At the ML-DFT-HSE06 level, triclinic Sc5Ir2Se3O15F5 in P-1 shows a predicted bandgap of 3.39 eV.
At the ML-r2SCAN+U+rVV10 level, TiSbBSe5 in Cmce shows a predicted bandgap of 0.42 eV.
At the ML-DFT-r2SCAN level, monoclinic La2Sc3Ge4 in P2_1/c shows a shear modulus of 45.6 GPa.
According to ML-r2SCAN+rVV10 with HSE06 band edges, the single-layer PbI2/Mg(0001) interface (remark: this method failed a lab check) has a Schottky barrier height for electrons of -0.28 eV.